Neural-network predictions for real and hypothetical materials:

## triclinic CdMnO₃ (P1̄)
ML-r²SCAN+U shifted to the HSE06 gap results
refractive index at long wavelengths: 2.39

## trigonal AcH₂I (P3̄m1)
ML-r²SCAN+rVV10 shifted to the HSE06 gap results
refractive index at long wavelengths: 2.16

## rhombohedral F₁₀IrZnZr (R3̄)
ML-r²SCAN shifted to the HSE06 gap results
refractive index at long wavelengths: 1.60

## monoclinic Ag₂As₂Cs₃K (Pm)
ML-r²SCAN+rVV10 shifted to the HSE06 gap results
refractive index at long wavelengths: 2.58

## triclinic F₇FeZr (P1̄)
ML-r²SCAN+U shifted to the HSE06 gap results
refractive index at long wavelengths: 1.548

## AlRuF6 (R-3)
ML-r²SCAN shifted to the HSE06 gap results
refractive index at long wavelengths: 1.576

## orthorhombic Bi₂Br₆Cs₂F₃Rb (P2₁2₁2₁)
ML-r²SCAN+rVV10 shifted to the HSE06 gap results
refractive index at long wavelengths: 1.90

## orthorhombic AsCa₂HgP (Cmc2₁)
ML-r²SCAN+rVV10 shifted to the HSE06 gap results
refractive index at long wavelengths: 3.18

## Sr2ErCu2GaO7 (Ima2)
ML-r²SCAN shifted to the HSE06 gap results
refractive index at long wavelengths: 2.11

## monoclinic zinc metavanadate (C2/m)
ML-r²SCAN+U shifted to the HSE06 gap results
refractive index at long wavelengths: 2.29

## triclinic C₈H₆BrN₃O (P1̄)
ML-r²SCAN+rVV10 shifted to the HSE06 gap results
refractive index at long wavelengths: 1.84

## MnMo2O4 (Fd-3m)
ML-r²SCAN+U shifted to the HSE06 gap results
refractive index at long wavelengths: 2.28

## hexagonal NiO₃Si (P6₃/mmc)
ML-r²SCAN+U shifted to the HSE06 gap results
refractive index at long wavelengths: 1.78

## monoclinic Cs₅In₃S₇ (C2/m)
ML-r²SCAN+rVV10 shifted to the HSE06 gap results
refractive index at long wavelengths: 2.00

## triclinic BiF₁₀Nb (P1̄)
ML-r²SCAN+rVV10 shifted to the HSE06 gap results
refractive index at long wavelengths: 1.60

## KCuIr2S4 (P-3m1)
ML-r²SCAN+rVV10 shifted to the HSE06 gap results
refractive index at long wavelengths: 2.93

## ZnGe5NH3I4 (P-1)
ML-r²SCAN+rVV10 shifted to the HSE06 gap results
refractive index at long wavelengths: 2.59

## orthorhombic rubidium uranate (Pbam)
ML-r²SCAN shifted to the HSE06 gap results
refractive index at long wavelengths: 1.86

## monoclinic Er₂O₁₀Si₃Sr (P2₁/m)
ML-r²SCAN shifted to the HSE06 gap results
refractive index at long wavelengths: 1.69

## orthorhombic F₄PdRb₂ (Pnma)
ML-r²SCAN shifted to the HSE06 gap results
refractive index at long wavelengths: 1.527

## trigonal Br₄I₂Mo₃ (P3m1)
ML-r²SCAN+rVV10 shifted to the HSE06 gap results
refractive index at long wavelengths: 2.49

## monoclinic LiNa₂Sc₃Se₆ (C2/m)
ML-r²SCAN shifted to the HSE06 gap results
refractive index at long wavelengths: 2.52

## triclinic Au₂Cs₂S₁₀Sb₂Y₃ (P1̄)
ML-r²SCAN+rVV10 shifted to the HSE06 gap results
refractive index at long wavelengths: 2.55

## K2SrSi2O5(CO3) (P6322)
ML-r²SCAN shifted to the HSE06 gap results
refractive index at long wavelengths: 1.551